Machine-learning estimates, not calculations

We ran ML-r²SCAN on N_i diffusion in In2O3 (Ia-3, no. 206) (bixbyite, -1 charge state) and found that its migration barrier is 1.82 eV.
We ran ML-estimated r²SCAN on diffusion of the Ba_C-Vac_C complex in SiC (P63mc, no. 186) (4H, +2 charge state) and found that its migration barrier is 5.17 eV.